crystal; space group; case; method; remark; result
Cr1 Pt24 Zr7; Pmn21; -; ML-r2SCAN meta-GGA; -; states at Fermi level 0.393 per eV per atom
Ag1 La1 Ni2 Sb1; Cmmm; -; ML-r2SCAN meta-GGA; -; interband ε2 (0.5 eV) 56
ordered SiSe0.5S1.5; Cm; substitutional antimony impurity at the selenium site (Sb_Se), in the growth that favours it most; ML-r2SCAN+rVV10 with HSE06 band edges; further charges may be stable; formation energy with Fermi level at valence band top (charge -1) 4.07 eV
Ga2 Sn1 Ta5; Fmmm; -; ML-r2SCAN meta-GGA; -; cohesive energy 6.34 eV/atom
N12 Rb1 Se1; C2/c; -; ML-r2SCAN meta-GGA; -; cohesive energy with spin-orbit coupling 3.88 eV/atom
AlGaAs (Al content 12.5%)/In0.25Al0.75As0.75Sb0.25 grown on GaSb(110); -; -; ML-HSE06+SOC; -; estimated first layer's gap 0.240 eV
h-MnInO3; P63cm; -; ML-r2SCAN+U shifted to the HSE06 gap; -; refractive index at 589 nm 2.27
Au1 S2 Sc1; Pnma; at 300 K; ML-r2SCAN meta-GGA; -; four phonon percent of heat carrying phonons scattering 17.5